Machine-learning estimates, not calculations

{"compound": "monoclinic HfO2", "system": "substitutional In on the Hf sublattice next to Na at a Hf site", "method": "ML-HSE06", "charge-conserving binding energy for In_Hf(0) + Na_Hf(+1) → In_Hf–Na_Hf(+1) [eV]": 0.63}